Approximate values from a learned model.

With ML-r²SCAN, we obtain for Cu1 Pd1 Se4 (P2/c, #13) a shear modulus μ of 23.2 GPa. Calculations on Li1 Lu1 Nb1 O6 Rh1 (C2/m, #12) with ML-GW (G0W0 from r2SCAN) yield an estimated electronic band gap of 3.07 eV. With ML-r2SCAN+rVV10, we obtain for CdH$_{16}$C$_{12}$N$_5$Cl$_3$ (R3m, #160) a ΔE$_f$ of -0.22 eV per atom. Calculations on NaZnSbTe2Se (P-1) with ML-r2SCAN+rVV10 yield a bulk modulus K of 23.2 GPa. With ML-GGA-PBEsol, we obtain for Cs1 Hf9 N12 (P31m, #157) a bulk modulus K of 77 GPa. With ML-r²SCAN, we obtain for Ag1 F6 K1 Ru1 (I4$_1$/a, #88) an effective mass (holes) of 17.4 m_e. With ML-HSE06 + spin-orbit coupling, we obtain for the interface of SiGe (Ge content 9.375%) with Al$_{0.9375}$Ga$_{0.0625}$As$_{0.5625}$P$_{0.4375}$ on Ge$_{0.875}$Sn$_{0.125}$(001) (remark: this method failed a lab check) a valence band step from Al$_{0.9375}$Ga$_{0.0625}$As$_{0.5625}$P$_{0.4375}$ to Si$_{0.90625}$Ge$_{0.09375}$ of 0.56 eV. With ML-r2SCAN+rVV10, we obtain for RbLaS2(10-14) with a MgF2(100) overlayer (remark: this method failed a lab check) a work of separation (WoS) of 0.47 J m⁻². With ML-r2SCAN and r2SCAN+rVV10, we obtain for Ba1 S4 Sn3 (R$\bar{3}$m, #166) a static k value of 103. With ML-DD-RSH-CAM, we obtain for Cr substituting for Pt in Pt3 Sb3 Te1 Y1 Zr2 (C2, #5) (remark: further charges may be stable) a (+1/0) level relative to the valence band maximum of 0.02 eV. With ML-r2SCAN+U, we obtain for Bi2 Mn1 O7 Te1 (R3, #146) (at 300 K) a k$_L$ (no isotope scattering) of 2.00 W m-1 K-1. Calculations on Ba3 Ga1 In1 Si2 (Imm2, #44) with ML-GGA-PBEsol yield a shear modulus μ of 22.7 GPa. With ML-r2SCAN+rVV10, we obtain for Fm-3m Pd(111) on P63/mmc MoTe2(0001) (remark: this method failed a lab check) a work of separation (WoS) of 1.56 J m⁻². With ML-r²SCAN, we obtain for Al4 Ir5 V1 (P4/mmm, #123) an average linear thermal expansion coefficient at 300 K of 7.5 ×10⁻⁶ K⁻¹. Calculations on a vacant F site in Br1 Cs1 F2 Sn1 (Cm, #8) with ML-HSE06 (remark: further charges may be stable) yield a (0/-1) level relative to the valence band maximum of 2.81 eV. Calculations on O3 Pa1 Ti2 (P$\bar{6}$2m, #189) with ML-r²SCAN yield a ΔE$_f$ of -2.69 eV per atom. With an ML model of the study of a defect (r2SCAN, against HSE06's band edges), we obtain for Zr substituting for Sc in discandium trisulfide (Sc$_2$S$_3$) (Fddd, #70) (remark: further charges may be stable) a defect formation energy for a midgap Fermi level, minimized over the allowed atomic chemical potentials of -0.74 eV. With ML-r²SCAN, we obtain for As3 O16 Te2 Tm3 (I$\bar{4}$, #82) (remark: without LO-TO splitting) a highest-frequency Γ mode without LO–TO splitting of 868 cm-1. Calculations on the (105) facet of Al2 Ge2 Sr1 (I4/mmm, #139) with ML-r²SCAN yield a vacuum work function of 3.36 eV. With ML-r2SCAN+rVV10, we obtain for Ga13Sb8P5 (I-4) a shear modulus μ of 41.0 GPa. With ML-r2SCAN+rVV10 with HSE06 band edges, we obtain for P substituting for S in boron monosulfide (BS) (R$\bar{3}$m, #166) (remark: further charges may be stable) a (0/-1) level relative to the valence band maximum of 0.78 eV. Calculations on Nb at infinite dilution in zirconium (Zr) (P6$_3$/mmc, #194) with ML-r²SCAN yield a solution energy E$_{sol}$ (elemental solute reference) of 0.69 eV. Calculations on Hf1 O6 Sn2 (P4$_2$/mnm, #136) with ML-GGA-PBEsol yield an estimated electronic band gap of 2.18 eV. Calculations on NaTlTe4O6 (C2/m) (at 300 K) with ML-r²SCAN yield a k$_L$ (no isotope scattering) of 0.67 W m-1 K-1.